Estimates, from a fitted model

ML-estimated forbidden gap [electron-volts]
TaSb(SeO4)2 is 4.0
Cu14Ge5O24 is 2.5
CGaOSc is 1.7
Cl6TiZn is 2.7
Cs2AgICl2 is 3.7
CuCr5Se7.52O0.48 is 0.8
NiI0.08H1.92O2 is 3.2
Sb0.96As0.04OsSe is 0.70